A fitted model's guesses for possibly hypothetical materials:

- AlxGa1−xAs (x = 0.25)/germanium (substrate: GaAs(001)): ML-HSE06+SOC (remark: this method failed a lab check) hole barrier from the first layer into the second -0.73 eV
- In0.875Ga0.125As0.8125P0.1875/HgxZn1−xSe (x = 0.5) (substrate: InP(110)): ML-HSE06+SOC (remark: this method failed a lab check) hole barrier from the first layer into the second 0.52 eV
- InxGa1−xAs (x = 0.3125)/Al0.1875Ga0.8125As0.25P0.75 (substrate: CdSe0.5Te0.5(110)): ML-HSE06+SOC (remark: this method failed a lab check) hole barrier from the first layer into the second 0.13 eV
- In0.0625Ga0.9375As0.6875Sb0.3125/AlAs0.25Sb0.75 on InP(001): ML-HSE06+SOC (remark: this method failed a lab check) hole barrier from the first layer into the second 0.12 eV
- HgxMg1−xTe (x = 0.3125)/InxAl1−xSb (x = 0.875) (substrate: CdTe(001)): ML-HSE06+SOC (remark: this method failed a lab check) hole barrier from the first layer into the second -0.88 eV
- GaAs1−xSbx (x = 0.625)/InxAl1−xAs (x = 0.0625) (substrate: InP(001)): ML-HSE06+SOC (remark: this method failed a lab check) hole barrier from the first layer into the second 0.92 eV
- In0.25Ga0.75As0.8125Sb0.1875/InAs0.4375P0.5625 on InAs(001): ML-HSE06+SOC (remark: this method failed a lab check) hole barrier from the first layer into the second 0.48 eV
- In0.625Ga0.375As0.0625P0.9375/magnesium selenide (substrate: In0.25Ga0.75As(001)): ML-HSE06+SOC (remark: this method failed a lab check) hole barrier from the first layer into the second 1.37 eV